Estimates, from a fitted model

Columns: ML-estimated Debye temperature Θ_D [K]; ML-estimated volume per atom [Å³ per atom]
Co3Te2 (cobalt telluride) = 238, 17.3
intermetallic Er4IrPt (F-43m) = 190, 24
Na2Sn2Bi2O (sodium tin bismuth oxide) = 152, 26
LaPt0.6Si1.4 = 338, 21
intermetallic Zr0.09Ta0.91 = 251, 18.6
intermetallic La3Rh4Ga13 = 312, 18.0
AgBPd4 = 269, 13.7
NaAl0.96Ga0.04Sn = 237, 26
FeAs0.9P0.1 = 438, 13.6
CrAs2 (chromium arsenide) = 431, 16.1
As2BaGe4Ru4 = 328, 17.9
FW7 = 325, 15.1
GdOsSi3 (gadolinium osmium silicide) = 356, 17.0
Hf3Bi2Se2 (hafnium bismuth selenide) = 194, 24
PtF2 (platinum fluoride) = 224, 13.6
Cr2H10O13Se2 = 385, 9.9
As6Li3N11 = 470, 12.4
BrCl6Eu3S2Sb = 187, 26
Sr2CuTe0.33W0.67O6 = 380, 12.5
GdNiAl = 288, 18.6
SnCu8S6 (tin copper sulfide) = 269, 16.8
SiAg0.6Pd1.4As = 237, 16.6
YbCo3Si2 (ytterbium cobalt silicide) = 462, 13.3
intermetallic TmIn2 = 207, 25
NaY2GaO5 (sodium yttrium gallium oxide) = 477, 13.0
Ba6NiH16C4Cl4O14 = 295, 13.0
SnSb0.6Ge0.4 = 186, 28
HoCu4Pd = 300, 14.7
intermetallic Cu2Sr3Mo4 = 216, 24
Sc3Pt3Ni7Si5 (scandium platinum nickel silicide) = 357, 13.6
Ce2Tl3FeCl11 (cerium thallium iron chloride) = 168, 28
intermetallic Y3Hg = 208, 28